Calculated results with some random noise added

m-HfO2, interstitial H next to interstitial O; approximate HSE06; transition level above valence band (+2/+1): 0.76 eV